Estimated by a model fitted to DFT

| compound | functional | remark | work of separation [J/m²] |
|---|---|---|---|
| Fm-3m Rh(111) on a P63/mmc Ti2InN(0001) substrate | ML-predicted r²SCAN+rVV10 | - | 6.15 |
| Fm-3m Fe3Al(110) on a P4/nmm Bi2OS2(001) substrate | ML-predicted r²SCAN+rVV10 | this method failed a lab check: work of separation | 2.09 |
| Im-3m Nb(110) on a P63/mmc LaSeF(10-10) substrate | ML-predicted r²SCAN+rVV10 | this method failed a lab check: work of separation | 0.79 |
| Fd-3m HfMo2(100) on an I41/a SrZnF4(001) substrate | ML-predicted r²SCAN+rVV10 | this method failed a lab check: work of separation | 2.02 |
| P63/mcm Zr5Si3(10-10) on an I4/mmm ZrAl3(001) substrate | ML-predicted r²SCAN+rVV10 | - | 3.4 |
| Pm-3m TbMg(100) on a Fm-3m NaBr(110) substrate | ML-predicted r²SCAN+rVV10 | this method failed a lab check: work of separation | 0.79 |
| Sn(100)/monazite-structured LaPO4(001) interface | ML-predicted r²SCAN+rVV10 | this method failed a lab check: a work of adhesion's change between two substrates | 0.46 |
| Fm-3m Ac(100) on a Fd-3m LaMg2(100) substrate | ML-predicted r²SCAN+rVV10 | - | 1.51 |